Properties predicted by machine learning for possibly hypothetical materials (not first-principles results):

rhombohedral CaGe(BO3)2 in R-3
functional: ML-DFT (r2SCAN)
isochoric specific heat at 298 K: 0.65 J/(g K)

half-Heusler LiGaSi
functional: ML-r2SCAN + spin-orbit coupling
conduction spin splitting: 0 meV

cubic intermetallic ScIrAuZn in F-43m
functional: ML-DFT (r2SCAN)
density: 13 g/cm³

pyrochlore Pt2Y2O7
functional: ML-r2SCAN + spin-orbit coupling
valence spin splitting: 0.0 meV

tetragonal intermetallic HfPt6Co in P4/mmm
functional: ML-DFT (r2SCAN)
lowest plasma frequency: 3.8 eV

orthorhombic BaZn2Ge2O7 in Cmcm
functional: ML-DFT (r2SCAN)
isochoric specific heat at 298 K: 0.44 J/(g K)

orthorhombic Pr3VO7 (praseodymium vanadium oxide) in Cmcm, (101) facet
functional: ML-DFT (r2SCAN)
tensile surface stress averaged over directions: 0.8 N/m

rhombohedral Al5Hf3N8 (aluminum hafnium nitride) in R-3m
functional: ML-DFT (r2SCAN)
interband ε2 (1.25 eV): 0.9

monoclinic CeHSe in P2_1/c
functional: ML-r2SCAN+rVV10 shifted to the HSE06 gap
birefringence at long wavelengths: 0.07

rhombohedral ZnYPSe in R3m
functional: ML-DFT (r2SCAN)
r2SCAN gap without the coupling: 1.5 eV

tetragonal Ba2AlO3F in P4/nmm
functional: ML-r2SCAN shifted to the HSE06 gap
direct absorption at 589 nm: 0 per μm

orthorhombic HfGeO4 in Cmmm
functional: ML-DFT (r2SCAN)
hole polaron binding: 271 meV